Approximate values: calculated results with some random noise added.

Applied to interstitial Na (Naᵢ) diffusion in monoclinic ZrO₂ (P2₁/c, #14, monoclinic, singly positive), approximate hybrid DFT (HSE06) gives the (1̄ 0 2) in-plane migration barrier as 2.44 eV.
Within approximate hybrid DFT (HSE06), the binding energy Eb (energy cost of separating the pair) for neutral defects for O_Se-V_W in 2H-WSe₂ comes to about 0.5 eV.
What does approximate DFT (r2SCAN) give for the upper bound on the migration barrier in the (1 0 0) plane of vacancy-mediated N diffusion on the O sublattice in monoclinic Ga₂O₃ (C2/m, #12, β-phase, singly positive)? about 2.97 eV.
The approximate r2SCAN+rVV10 with HSE06 band edges result for the ΔEv (MoTe₂ relative to PtTeS) of the PtTeS/MoTe₂ vdW heterojunction (remark: unreliable, as it has next to no gap; this method failed a lab check: barrier for holes) is 0.8 eV.
The approximate hybrid DFT (HSE06) prediction for the binding energy Eb (energy cost of separating the pair) for neutral defects of In_Hf-N_O in baddeleyite-type HfO₂ is 1.84 eV.
The approximate r2SCAN with HSE06 band edges value of the n-type Schottky barrier for TiSi on GaP(110) (remark: this method failed a lab check: a barrier's change between two contacts on one III–V crystal; this method failed a lab check: a barrier's change between two nitrides or other such compounds on Si or Ge) is about 1.03 eV.
Method: approximate r2SCAN+rVV10 with HSE06 band edges; property: ΔEv (PtSe₂ relative to ZrSSe); structure: the ZrSSe/PtSe₂ vdW heterojunction (remark: this method failed a lab check: barrier for holes); value: 0.2 eV.
With approximate DFT (r2SCAN), the energy of vacancy formation for vacancy-mediated Ga diffusion on the Mo sublattice in cubic Mo (Im3̄m, #229, bcc) is about 3.14 eV.
This section concerns Cl_S-Nb_Mo in molybdenite (MoS₂) (P6₃/mmc, #194), whose binding energy Eb (energy cost of separating the pair) for neutral defects in approximate hybrid DFT (HSE06) is 1.9 eV.
Within the approximate r2SCAN with HSE06 band edges approximation, the p-type Schottky barrier for LaTe/6H-SiC(0001̄) (remark: this method failed its lab check) takes the value 0.27 eV.
Modelling Co migration by the interstitial mechanism in SiC (P63mc, 4H, charge +1, unpaired electrons: 2) with approximate DFT (r2SCAN), one finds that the upper-bound estimate of the three-dimensional migration energy barrier is 2.38 eV.
With approximate DFT (r2SCAN), the minimum segregation energy for selenium in molybdenum at 750 K is about -1.7 eV.
For a Pt₂Si(101)/AlF₃(011̄2) Schottky contact (remark: this method failed a lab check: a barrier's change between two metals on one substrate), the approximate r2SCAN+rVV10 with HSE06 band edges p-type Schottky barrier is 8.76 eV.
With the approximate hybrid DFT (HSE06) functional, the binding energy Eb (energy cost of separating the pair) for neutral defects for Al on Si's site next to As on Si's site in diamond cubic Si (Fd-3m) works out to about 2.12 eV.
With exchange and correlation described by approximate r2SCAN+rVV10 with HSE06 band edges, the ΔEc (Ba₂NF relative to CeO₂) for R-3m Ba2NF(0001) on Fm-3m CeO2(111) is 0.6 eV.
Approximate DFT (r2SCAN) puts the upper bound on the migration barrier in the (2 0 1) plane for interstitial Cr (Crᵢ) diffusion in monoclinic Al₂O₃ (C2/m, #12, θ-phase, net charge 0, unpaired electrons: 4) at 2.61 eV.
The approximate hybrid DFT (HSE06) value of the binding energy Eb (energy cost of separating the pair) for neutral defects for V_S-V_Zn in cubic ZnS is about 3.62 eV.
